Estimated by a model fitted to DFT

Compound & Method & Remark & Result \\
\hline
PrAlO$_3$ (0001) with a Ti$_3$AlC$_2$ (0001) overlayer & ML-predicted r2SCAN+rVV10 & this method failed a lab check: work of separation & work of separation per unit area 2.1 J/m2 \\
Pd$_3$Sn (111) with a Nb$_2$GaC (0001) overlayer & ML-predicted r2SCAN+rVV10 & - & work of separation per unit area 4.08 J/m2 \\
TbHg (111) with a Be (0001) overlayer & ML-predicted r2SCAN+rVV10 & - & work of separation per unit area 2.42 J/m2 \\
P63/mmc Nb2GaC(0001) on P-3m1 La2O2Se(0001) & ML-predicted r2SCAN+rVV10 & this method failed a lab check: work of separation & work of separation per unit area 1.81 J/m2 \\
Na$_2$Se (110) with an Os (10$\bar{1}$1) overlayer & ML-predicted r2SCAN+rVV10 & this method failed a lab check: work of separation & work of separation per unit area 1.37 J/m2 \\
monoclinic MoO$_2$ (100) with a TiAl$_3$ (112) overlayer & ML-predicted r2SCAN+rVV10 & - & work of separation per unit area 2.41 J/m2 \\
TaN (10$\bar{1}$0) (P$\bar{6}$m2) with a MgPd (111) overlayer & ML-predicted r2SCAN+rVV10 & - & work of separation per unit area 1.86 J/m2 \\
Re (0001) with a Nb (110) overlayer & ML-predicted r2SCAN+rVV10 & - & work of separation per unit area 5.26 J/m2 \\
C2/m TaSb2(10-1) on R-3m Bi4Se3(0001) & ML-predicted r2SCAN+rVV10 & - & work of separation per unit area 0.46 J/m2 \\
PtP$_2$ (100) with an YPt$_3$ (100) overlayer & ML-predicted r2SCAN+rVV10 & this method failed a lab check: work of separation & work of separation per unit area 3.49 J/m2 \\
Fm-3m ScS(100) on F-43m GaP(100) & ML-predicted r2SCAN+rVV10 & this method failed a lab check: work of separation & work of separation per unit area 1.34 J/m2 \\
Pbcn AlTaO4(010) on Fm-3m Li3Sb(100) & ML-predicted r2SCAN+rVV10 & - & work of separation per unit area 1.69 J/m2 \\
FeS$_2$ (100) with a Pd (100) overlayer & ML-predicted r2SCAN+rVV10 & this method failed a lab check: work of separation & work of separation per unit area 2.55 J/m2 \\
Ti (10$\bar{1}$1) with a Ni$_3$Si (100) overlayer & ML-predicted r2SCAN+rVV10 & - & work of separation per unit area 5.4 J/m2 \\
Bi$_2$Al$_4$O$_9$ (001) with a KMgH$_3$ (100) overlayer & ML-predicted r2SCAN+rVV10 & - & work of separation per unit area 0.45 J/m2 \\
ScTe (10$\bar{1}$1) with a TiAlN$_2$ (001) [rock salt (100)] overlayer & ML-predicted r2SCAN+rVV10 & - & work of separation per unit area 1.41 J/m2 \\
V$_5$Si$_3$ (101) with a Mg (0001) overlayer & ML-predicted r2SCAN+rVV10 & - & work of separation per unit area 2.24 J/m2 \\
AlInN$_2$ (100) [wurtzite (11-20)] with a Ba$_2$ZnAs$_2$ (110) overlayer & ML-predicted r2SCAN+rVV10 & - & work of separation per unit area 0.97 J/m2 \\
SrH$_2$ (001) with a TmMg (100) overlayer & ML-predicted r2SCAN+rVV10 & this method failed a lab check: work of separation & work of separation per unit area 1.3 J/m2 \\
Pm-3n Mo3Ge(110) on P63/mmc Tb(10-11) & ML-predicted r2SCAN+rVV10 & - & work of separation per unit area 3.79 J/m2 \\
YAg (100) with a PtAl (100) overlayer & ML-predicted r2SCAN+rVV10 & - & work of separation per unit area 3.19 J/m2 \\
RbDyO$_2$ (0001) with a TaP (101) overlayer & ML-predicted r2SCAN+rVV10 & this method failed a lab check: work of separation & work of separation per unit area 0.59 J/m2 \\
YSi (111) covered by NiAl (110) & ML-predicted r2SCAN+rVV10 & this method has passed no lab check, and failed one on pairs that react & interface separation energy 2.25 J/m2 \\
Ba$_3$MgNb$_2$O$_9$ (01$\bar{1}$1) with a cubic LaAlO$_3$ (110) overlayer & ML-predicted r2SCAN+rVV10 & - & work of separation per unit area 1.22 J/m2 \\